Machine-learning estimates, not calculations

{"compound": "P63/mcm Zr5Si3(10-10) on R-3m KHoS2(10-14)", "method": "ML-estimated r²SCAN+rVV10", "remark": "this method failed a lab check: work of separation", "work of separation [J/m²]": 1.6}
{"compound": "rhombohedral CsICl₂(10-11) with a cubic Cu(110) overlayer", "method": "ML-estimated r²SCAN+rVV10", "remark": "this method failed a lab check: work of separation", "work of separation [J/m²]": 1.6}